formula & space group & functional & formation energy from the elements [eV per atom] \\
\hline
Ga$_{2}$YI$_{5}$ & I4/mcm & ML-rev-vdW-DF2 & -0.8 \\
Y$_{8}$V$_{7}$O$_{28}$(NO$_{4}$) & I$\bar{4}$2m & ML-HSE06 hybrid DFT & -2.9 \\
Ta$_{3}$VRu$_{4}$ & Pmmm & ML-r2SCAN meta-GGA & -0.4 \\
CsAg$_{2}$AlF$_{6}$ & R$\bar{3}$ & ML-r2SCAN meta-GGA & -2.6 \\
Ni$_{2}$ZrTi(BO$_{3}$)$_{4}$ & P$\bar{1}$ & ML-r2SCAN meta-GGA & -2.6 \\
Th$_{2}$CN & R$\bar{3}$m & ML-r2SCAN meta-GGA & -1.1 \\
CaRhN & P4/mmm & ML-DFT (PBEsol) & -0.7 \\
gallium fluoride & C2/m & ML-r2SCAN meta-GGA & -2.8 \\
Ba$_{3}$RhSe$_{5}$ & P2$_{1}$/c & ML-r2SCAN meta-GGA & -1.7 \\
Mg$_{2}$CrRh$_{5}$B$_{2}$ & P4/mbm & ML-r2SCAN meta-GGA & -0.5 \\
LiGeSeS & P$\bar{1}$ & ML-r2SCANh & -0.8 \\
MgTiZr$_{2}$N$_{4}$ & Imma & ML-r2SCAN meta-GGA & -1.8 \\
LiAg2VO4 & C2221 & ML-r2SCAN meta-GGA & -1.7 \\
SrPbO & P3m1 & ML-r2SCAN meta-GGA & -1.8 \\
YMg$_{9}$Ag$_{3}$ & C2/m & ML-r2SCAN meta-GGA & -0.1 \\
NH4BPO4F & Cc & ML-r2SCAN+rVV10 & -1.7 \\